Approximate values: calculated results with some random noise added.

The value we adopt for the approximate PBE0 metastable (0/-1) charge transition level above the VBM of the complex formed by chlorine at the oxygen position and hafnium at the aluminum position in corundum (Al2O3) (remark: Cl_O–Hf_Al(0) has rearranged away from the named sites; the host may rearrange around Cl_O–Hf_Al(0)) is about 8.09 eV.
The binding energy of the complex for Mg(Si)^-1 + P(Si)^+1 -> (Mg(Si)-P(Si))^0 (energy cost of separating the pair) that approximate DFT-r2SCAN assigns to Mg on Si's site next to P on Si's site in β-Si3N4 (P63/m) is 1.29 eV.
Entry for La on Hf's site next to Mg on Hf's site in HfO2 (Pca21) (remark: the host may rearrange around La_Hf–Mg_Hf(+2); the host may rearrange around La_Hf–Mg_Hf(+1)): approximate DFT-HSE06 (+2/+1) charge transition level above the VBM = about 0.3 eV.
The short answer is that the approximate r²SCAN with HSE06 band edges electron injection barrier for a Sc2Sb/Si(110) stack (remark: this method failed its lab check) is about 0.19 eV.
If you need the grain-boundary segregation free energy ΔG_seg for the La impurity in Al at T = 400 K, approximate DFT-r2SCAN gives -1.77 eV.
Within the approximate r²SCAN+rVV10 with HSE06 band edges approximation, the electron injection barrier for Cu(111) on Al2O3(100) (β-gallia structure) takes the value about 2.3 eV.
In this work, the energy of segregation to the interface from within In0.5Ga0.5As for Sb in place of As at the interface of In0.5Al0.5As on In0.5Ga0.5As(001) (1.44×10¹⁴ per cm²) at the approximate DFT-HSE06 level is about 0.00 eV.
Modelling carbon hopping between interstitial positions in BN (F-43m, zinc-blende, charge state 0) with approximate DFT-HSE06, one finds that the three-dimensional migration energy is 1.65 eV.
Entry for the a-SiO1.71N0.19/WS2 monolayer heterojunction (remark: a learned potential made the glass; this method failed its lab check): approximate r²SCAN with hybrid band edges conduction band offset (CBO, Si1O1.71N0.19 relative to WS2) = 2.90 eV.
The predicted metastable (0/-1) charge transition level below the CBM for a vacancy of Sc next to interstitial H in cubic Sc2O3 (Ia-3), using approximate DFT-HSE06, is 4.03 eV.
Modelling the complex formed by a substitutional selenium atom and a chlorine interstitial defect in Si with approximate DFT-HSE06, one finds that the (+1/0) charge transition level above the VBM is about 1.1 eV.
Within the approximate DFT-HSE06 approximation, the binding energy of the complex for neutral defects (energy cost of separating the pair) for the complex formed by rhenium at the molybdenum position and a hydrogen interstitial defect in 2H-MoS2 (remark: the donor level of Re_Mo is probably too deep) takes the value 0.52 eV.
Note on the complex formed by arsenic at the nitrogen position and magnesium at the gallium position in GaN (remark: As_N–Mg_Ga can rearrange into a lower defect): binding energy of the complex for EF at the CBM (energy cost of separating the pair) with approximate DFT-HSE06 is -0.02 eV.
The value we adopt for the approximate r²SCAN (VASP, unrelaxed, spin orbit: False) shift in the Schottky barrier for electrons of the In_Ge defect with 4 Ti, 2 Ge and 1 Si neighbours in amorphous Ti0.50(Si,Ge)0.50 at its contact with the Si0.5Ge0.5 substrate (site 11, wide sample 4) is about 0.01 eV.
